Machine-learning estimates, not calculations

surrogate r2SCAN+rVV10 predicts that P-3m1 Ta2C(01-11) on P63/mmc Mg(0001) has a work of separation per unit area of 2.6 J m-2.